Cs₄SnTe₂Se₂ (space group Pnma, No. 62) / ML-HSE / estimated energy band gap 2.48 eV
Ag₃(PF₆)Br₂ (space group Imma, No. 74) / ML-HSE / estimated energy band gap 3.31 eV